A fitted model's guesses for known or invented materials (not simulated directly).

[ML-DFT-r2SCAN] YCu3(OH)6Cl3 (01-12) (space group P-3m1): VBM depth below vacuum = 6.00 eV
[ML-DFT-r2SCAN] AgAlSe2 (001) (space group I41/a): VBM depth below vacuum = 6.06 eV
[ML-DFT-r2SCAN] BePtBr6 (space group Ibam), (011) surface: VBM depth below vacuum = 7.04 eV
[ML-r2SCAN+rVV10] C20H24Cl6Sn2 (-113) (space group P-1): VBM depth below vacuum = 6.25 eV
[ML-DFT-r2SCAN] Ti3Zn2CuO9 (22-1) (space group C2/c): VBM depth below vacuum = 6.44 eV
[ML-DFT-r2SCAN] C10H16N4O5 (20-1) (space group C2/c): VBM depth below vacuum = 5.63 eV
[ML-DFT-r2SCAN] Cr2AlGeSiN5 (101) (space group P21): VBM depth below vacuum = 4.45 eV
[ML-DFT-r2SCAN] CsTlCd2S4 (space group I222), (010) surface: VBM depth below vacuum = 6.08 eV
[ML-r2SCAN+rVV10] MgZnHfS4 (001) (space group P4122): VBM depth below vacuum = 6.19 eV
[ML-DFT-r2SCAN] Sc2P3N7 (101) (space group P-421m): VBM depth below vacuum = 5.62 eV
[ML-r2SCAN+rVV10] NbSe5 (space group P-1), (010) surface: VBM depth below vacuum = 4.90 eV
[ML-DFT-r2SCAN] Cd2Ga2Al2As4SeS (11-20) (space group P3m1): VBM depth below vacuum = 5.57 eV
[ML-DFT-r2SCAN] TlAuS (space group P42/nmc), (001) surface: VBM depth below vacuum = 4.49 eV
[ML-DFT-r2SCAN] SrPdSc2O6 (0001) (space group P63/mcm): VBM depth below vacuum = 3.18 eV
[ML-DFT-r2SCAN] YAs3O9 (space group Cc), (33-1) surface: VBM depth below vacuum = 7.53 eV
[ML-r2SCAN+rVV10] KTbGeS4 (space group P21), (100) surface (remark: 4f levels left out): VBM depth below vacuum = 4.90 eV